Machine-learning estimates (not first-principles results).

When Ru hopping between interstitial positions in ruthenium metal in Fm-3m, #225 (path: the easiest) is calculated with ML-r2SCAN on a learned potential's paths, the E<sub>mig</sub> is 0.48 eV.

We ran ML-r2SCAN on a learned potential's paths on Mo migration by the interstitial mechanism in MoSb in P63/mmc (path: the easiest) and found that its E<sub>mig</sub> is 0.90 eV.

When vacancy-mediated Ba self-diffusion in barium metagermanate in R3m, #160 (ion charge: 2, path: the easiest) is calculated with ML-r2SCAN on a learned potential's paths, the E<sub>mig</sub> is 3.43 eV.

When Ra hopping between interstitial positions in Y<sub>4</sub>RaBaO<sub>8</sub> in Ima2, #46 (ion charge: 2, path: the easiest) is calculated with ML-r2SCAN on a learned potential's paths, the E<sub>mig</sub> is 0.74 eV.

When vacancy-mediated O self-diffusion in CoFe<sub>3</sub>O in Pm-3m, #221 (path: the easiest) is calculated with ML-r2SCAN on a learned potential's paths, the E<sub>mig</sub> is 2.03 eV.

When Li hopping between interstitial positions in RhLiCs<sub>2</sub>Cl<sub>6</sub> in P-3m1, #164 (ion charge: 1, path: the easiest) is calculated with ML-HSE06 on a learned potential's paths, the E<sub>mig</sub> is 0.49 eV.

We ran ML-r2SCAN on a learned potential's paths on Ca migration by the interstitial mechanism in Ca3Ge2O7 in I4/mmm (charge: 2, path: the easiest) and found that its E<sub>mig</sub> is 0.90 eV.

We ran ML-HSE06 on a learned potential's paths on Hf migration by the vacancy mechanism in HfNb3O6 in R-3 (charge: 2, path: the easiest) and found that its E<sub>mig</sub> is 2.57 eV.